Estimates, from a fitted model

Columns: ML-estimated ionization energy [eV]; ML-estimated thermal conductivity [W/m·K]; ML-estimated θ_D [K]; ML-estimated bulk modulus [GPa]
Cu1.8S0.9Se0.1 5.46, 0.90, 256, 85
BaAsTe 4.09, 0.97, 182, 32.3
tellurium disulfide 5.83, 1.79, 177, 16.3
Cs3Sb2H9 4.59, 1.35, 147, 8.8
NiP0.95Ge0.05S3 6.27, 5.8, 237, 32.4